ML estimates for known or invented materials (not calculations).

ML-r²SCAN+rVV10 with HSE06 band edges predicts that monolayer GaSe in contact with graphite (remark: this method failed a lab check) has an electron barrier of 1.20 eV. ML-r²SCANh predicts that SnMoO4 (Pnna) (remark: without LO-TO splitting) has a highest zone-center phonon frequency of 924 cm-1. ML-r²SCAN+rVV10 gives C₈H₆N₄ (P-1) a hole mass of 5.1 m_e. ML-DFT (PBEsol) predicts that Ti7C3 (Pnma) has a formation energy of -0.62 eV/atom. ML-r²SCAN+rVV10 predicts that a (510)-oriented surface of RhAlSe₃ (C2/m) has an ionization energy of 5.59 eV. ML-DFT (r2SCAN) predicts that a neutral Cu vacancy in Cu3PTe2S2 (Pmn21) (Cu-rich) has a formation energy of 0.00 eV. ML-DFT (r2SCAN) gives strontium aluminum tantalate (P2₁/c) a mean electron effective mass of 1.15 m_e. ML-HSE06+SOC gives the Mg₀.₇₅Zn₀.₂₅Se/Al₀.₈₁₂₅Ga₀.₁₈₇₅As₀.₅Sb₀.₅ interface, strained to InP (001) (remark: this method failed a lab check) a hole barrier from the first layer into the second of -1.77 eV.